C14H12ClNO3S (space group No. 2) | ML-r2SCAN+rVV10 | electron effective mass: 8.1 m_0
Cs2NaTlF4 (space group No. 10) | ML-r2SCAN+rVV10 | electron effective mass: 0.71 m_0
NiFeAlCr3O8 (space group No. 1) | ML-r2SCAN+U | electron effective mass: 5.6 m_0
Cs3KMg2Sn2 (space group No. 6) | ML-r2SCAN | electron effective mass: 0.46 m_0
KRbVCu4SbS8 (space group No. 2) | ML-r2SCAN | electron effective mass: 5.4 m_0
O18H14S4 (space group No. 2) | ML-r2SCAN+rVV10 | electron effective mass: 0.69 m_0
C14H10BrN (space group No. 9) | ML-r2SCAN+rVV10 | electron effective mass: 5.6 m_0
GaRhO3 (space group No. 62) | ML-r2SCAN, without spin-orbit coupling, over all directions | electron effective mass: 1.41 m_0
Ba2CaMg3I12 (space group R-3m) | ML-r2SCAN | electron effective mass: 0.74 m_0
CuGaCrO4 (space group No. 38) | ML-r2SCAN+U | electron effective mass: 4.5 m_0
Fr2TcHI2Br5 (space group No. 2) | ML-r2SCAN+rVV10 | electron effective mass: 6.2 m_0
SrLaCuVO6 (space group No. 7) | ML-r2SCAN | electron effective mass: 4.8 m_0
Hf3H5N5O (space group No. 1) | ML-r2SCAN+rVV10 | electron effective mass: 1.10 m_0
SrZnAl2S5 (space group No. 33) | ML-r2SCAN | electron effective mass: 0.54 m_0
BaAgPrSe3 (space group No. 63) | ML-r2SCAN | electron effective mass: 0.69 m_0
Ca2CrVO6 (space group No. 194) | ML-r2SCAN+U | electron effective mass: 1.67 m_0
Mn3SeO6 (space group No. 14) | ML-r2SCAN+U | electron effective mass: 1.50 m_0
KCaAsS4 (space group No. 11) | ML-r2SCAN+rVV10 | electron effective mass: 0.86 m_0
UO2Cl2 (space group No. 12) | ML-r2SCAN+rVV10 | electron effective mass: 28 m_0
Ga2MoO6 (space group No. 136) | ML-r2SCAN | electron effective mass: 0.72 m_0
Ba2YNiO6 (space group No. 12) | ML-r2SCAN+U | electron effective mass: 3.0 m_0
RaMnS3 (space group No. 194) | ML-r2SCAN+U | electron effective mass: 0.86 m_0
Zn4MnTe5 (space group No. 156) | ML-r2SCAN | electron effective mass: 1.70 m_0
Na2(SH)I (space group No. 11) | ML-r2SCAN+rVV10 | electron effective mass: 0.34 m_0
Cs4Rb2Zn3H12 (space group C2) | ML-r2SCAN | electron effective mass: 0.87 m_0
C5H14SbNO4 (space group No. 4) | ML-r2SCAN+rVV10 | electron effective mass: 3.1 m_0
C5H5NCl2 (space group P21/m) | ML-r2SCAN+rVV10 | electron effective mass: 3.5 m_0
Tl2GdHgBr6 (space group R3) | ML-r2SCAN+rVV10 | electron effective mass: 6.3 m_0
Li2NpSe3 (space group Cmmm) | ML-r2SCAN+rVV10 | electron effective mass: 7.5 m_0
Mn3H7CdCl2NO2 (space group No. 33) | ML-r2SCAN+rVV10 | electron effective mass: 0.46 m_0
Ga3Am(BO3)4 (space group No. 5) | ML-r2SCAN | electron effective mass: 28 m_0
Tb(H2PO2)3 (space group No. 12) | ML-r2SCAN+rVV10 | electron effective mass: 1.56 m_0